Estimates from a network trained on simulations

We ran ML-r2SCAN+rVV10 on glassy 52.8La₂O₃–32.4Al₂O₃–14.8PbO (mol%) (remark: a learned potential made the glass) and found that its per-atom formation energy is -3.39 eV per atom.

We ran ML-HSE06 hybrid DFT on a Sb substitutional on Se in B₂Se₄Zn [I4̄2m] (remark: further charges may be stable) and found that its transition level ε(−/0) measured from the VBM is 1.43 eV.

When glassy 37Ta₂O₅–38.4BaO–24.7SiO₂ (mol%) is calculated with ML-r2SCAN with HSE06's shift (remark: a learned potential made the glass; this method failed a lab check), the estimated Tauc optical gap is 5.02 eV.

When Ba₂O₂Se₂Si [P2₁/m] is calculated with ML-r2SCAN and r2SCAN+rVV10, the low-frequency dielectric constant is 10.3.

When O₁₄P₄RbRu₂ [P1̄] is calculated with ML-r2SCAN meta-GGA, the incompressibility is 58 GPa.

We ran ML-HSE06 hybrid DFT on AuCuSe₂ [C2/m] and found that its estimated band gap is 0.00 eV.

When B₁₂C₃Cs₂K₃N₁₅ [Pbcm] is calculated with ML-r2SCAN and HSE06, the ion-clamped dielectric constant is 3.14.

We ran ML-HSE06 hybrid DFT on AuSnTe [P4̄m2] and found that its estimated band gap is 0.00 eV.

When Ga(010) on HfN(110) (rock salt structure) is calculated with ML-r2SCAN+rVV10 (remark: this method failed a lab check), the interfacial cleavage energy is 2.68 J m-2.

When an Al₂BiO₆Y(110) slab [C2/c] (from the bulk band edges) is calculated with ML-r2SCAN meta-GGA, the ionization energy is 6.29 eV.

When Ca₂NiRh₂ [C2/m] is calculated with ML-r2SCAN meta-GGA, the intraband plasma frequency is 2.97 eV.

We ran ML-r2SCAN meta-GGA on Cu2ZnHfTe4 [I-4] and found that its G is 17.0 GPa.

We ran ML-r2SCAN meta-GGA on an Au₂Ge₃Os₃(001) slab [P4̄n2] and found that its ionization energy is 4.91 eV.

When MgO₆PdSn₂ [Cmmm] is calculated with ML-r2SCAN+rVV10, the incompressibility is 183 GPa.

When Bi₂H₃O₉P₃ [P1̄] is calculated with ML-r2SCAN meta-GGA, the G is 18.9 GPa.

We ran ML-r2SCAN+rVV10 on Ba₈GeSiTe₄ [C2/m] and found that its E_f is -1.39 eV per atom.

When an Au₄C₄NiSr₈Ti₃(0001) slab [R3̄m] is calculated with ML-r2SCAN meta-GGA, the work function is 2.97 eV.

We ran ML-r2SCAN meta-GGA on a dilute Nb solute in Mo [Im-3m] and found that its solution energy referenced to the solute's elemental chemical potential is -0.48 eV.

We ran ML-HSE06 hybrid DFT on interstitial Zn in Ni2ZnO3 [Imm2] (remark: further charges may be stable) and found that its transition level ε(0/+) measured from the VBM is 2.46 eV.

We ran ML-r2SCAN+rVV10 on SrGeTeO₆(112̄2) on a MgO(100) substrate, fit 2 (remark: this method failed a lab check) and found that its work of separation (WoS) is 0.97 J m-2.

We ran ML-r2SCAN meta-GGA on an In₂Sr(011) slab [Imma] and found that its work function is 2.97 eV.

We ran ML-r2SCAN+rVV10 on CuLaSe₃Sr [P2₁/m] and found that its m_h is 1.38 m₀.

We ran ML-HSE06 hybrid DFT on K₂S₃TeZnZr [Cm] and found that its estimated band gap is 1.02 eV.

When Y3Li [Fm-3m] is calculated with ML-r2SCAN meta-GGA, the G is 17.6 GPa.